1. rhombohedral ordered Cs0.75K0.25Br(02-21) surface (R-3m, no. 166): ML-r2SCAN+rVV10 ionisation energy 5.66 eV